Machine-learning estimates, not calculations

{"formula": "β-gallia", "case": "Fe_Ga–F_i", "xc": "estimated HSE06 hybrid DFT", "remark": "shallow levels aren't counted", "transition level above valence band (-1/-2) [eV]": 4.06}
{"formula": "o-hafnium dioxide", "sg": "Pca2_1", "case": "Li_Hf–Ni_Hf", "xc": "ML-predicted HSE06 hybrid DFT", "remark": "shallow levels aren't counted", "transition level above valence band (-2/-3) [eV]": 1.95}
{"formula": "ordered Hf0.5Zr0.5O2", "sg": "Pc", "case": "Sb_Zr–V_Hf, alloy in an ordered configuration", "xc": "ML-predicted HSE06 hybrid DFT", "remark": "shallow levels aren't counted", "transition level above valence band (+1/0) [eV]": 1.4}
{"formula": "beta-Si3N4", "sg": "P63/m", "case": "Re on Si's site next to interstitial Na", "xc": "ML-predicted HSE06 hybrid DFT", "remark": "shallow levels aren't counted", "transition level above valence band (+2/+1) [eV]": 2.08}
{"formula": "zircon-type hafnium orthosilicate", "case": "Mg_Si–Y_Si", "xc": "ML-estimated HSE06 hybrid DFT", "remark": "shallow levels aren't counted", "transition level above valence band (-2/-3) [eV]": 2.26}
{"formula": "zinc-blende Si0.5Ge0.5", "case": "In_Si–V_Ge, alloy in an ordered configuration", "xc": "ML-predicted HSE06 hybrid DFT", "remark": "shallow levels aren't counted", "transition level above valence band (0/-1) [eV]": 0.11}
{"formula": "4H-SiC", "sg": "P63mc", "case": "As on Si's site next to interstitial Cu", "xc": "estimated HSE06 hybrid DFT", "remark": "shallow levels aren't counted", "transition level above valence band (+2/+1) [eV]": 2.11}
{"formula": "α-quartz SiO2", "sg": "P3221", "case": "vacancy of Si next to interstitial K", "xc": "estimated HSE06 hybrid DFT", "remark": "shallow levels aren't counted", "transition level above valence band (-2/-3) [eV]": 5.34}
{"formula": "fluorite calcium difluoride", "case": "C_Ca–V_F", "xc": "ML-predicted HSE06 hybrid DFT", "remark": "shallow levels aren't counted", "transition level above valence band (+1/-1) [eV]": 6.18}
{"formula": "AlN (aluminium nitride)", "case": "Mn_Al–K_i", "xc": "surrogate HSE06 hybrid DFT", "remark": "shallow levels aren't counted", "transition level above valence band (+2/+1) [eV]": 0.73}
{"formula": "α-aluminium oxide", "sg": "R-3c", "case": "As_O–Mn_Al", "xc": "estimated HSE06 hybrid DFT", "remark": "shallow levels aren't counted", "transition level above valence band (+4/+3) [eV]": 0.71}
{"formula": "C (carbon)", "sg": "Fd-3m", "case": "S_C–Be_i", "xc": "estimated HSE06 hybrid DFT", "remark": "shallow levels aren't counted", "transition level above valence band (+2/+1) [eV]": 2.24}
{"formula": "BN", "sg": "F-43m", "case": "Ba on B's site next to a vacancy of B", "xc": "ML-HSE06 hybrid DFT", "remark": "shallow levels aren't counted", "transition level above valence band (-3/-4) [eV]": 4.76}
{"formula": "InGaZnO4", "sg": "P2/m", "case": "Ga on O's site next to Sr on Zn's site, an ordered alloy", "xc": "ML-HSE06 hybrid DFT", "remark": "shallow levels aren't counted", "transition level above valence band (+5/+3) [eV]": 1.12}
{"formula": "hexagonal La2O3", "sg": "P-3m1", "case": "N on O's site next to interstitial N", "xc": "ML-HSE06 hybrid DFT", "remark": "shallow levels aren't counted", "transition level above valence band (+2/+1) [eV]": 2.34}
{"formula": "monoclinic zirconium oxide", "sg": "P2_1/c", "case": "Si_Zr–N_i", "xc": "surrogate HSE06 hybrid DFT", "remark": "shallow levels aren't counted", "transition level above valence band (+5/+3) [eV]": 0.5}
{"formula": "anatase (titania)", "case": "Na_Ti–Ni_i", "xc": "ML-estimated HSE06 hybrid DFT", "remark": "shallow levels aren't counted", "transition level above valence band (+1/-1) [eV]": 1.29}
{"formula": "2H-tungsten(IV) selenide", "case": "Cl_Se–F_Se", "xc": "surrogate HSE06 hybrid DFT", "remark": "shallow levels aren't counted", "transition level above valence band (+1/0) [eV]": 0.82}
{"formula": "Si (elemental silicon)", "case": "Ag_Si–S_Si", "xc": "ML-estimated HSE06 hybrid DFT", "remark": "shallow levels aren't counted", "transition level above valence band (+2/+1) [eV]": 0.02}
{"formula": "zinc-blende GaAs", "sg": "F-43m", "case": "Cl on As's site next to Mn on Ga's site", "xc": "surrogate HSE06 hybrid DFT", "remark": "shallow levels aren't counted", "transition level above valence band (0/-1) [eV]": 1.34}
{"formula": "GaN (gallium(III) nitride)", "case": "Cu_Ga–Sn_Ga", "xc": "ML-estimated HSE06 hybrid DFT", "remark": "shallow levels aren't counted", "transition level above valence band (0/-1) [eV]": 1.34}
{"formula": "zinc-blende GaP", "sg": "F-43m", "case": "interstitial vanadium (V, which isn't a vacancy) next to interstitial vanadium (V, which isn't a vacancy)", "xc": "estimated HSE06 hybrid DFT", "remark": "shallow levels aren't counted", "transition level above valence band (+2/+1) [eV]": 1.13}
{"formula": "C-type yttrium(III) oxide", "case": "Cl_O–Nb_Y", "xc": "ML-HSE06 hybrid DFT", "remark": "shallow levels aren't counted", "transition level above valence band (+2/+1) [eV]": 3.65}
{"formula": "Si2N2O", "sg": "Cmc21", "case": "Ca on Si's site next to a vacancy of Si", "xc": "surrogate HSE06 hybrid DFT", "remark": "shallow levels aren't counted", "transition level above valence band (-1/-2) [eV]": 3.1}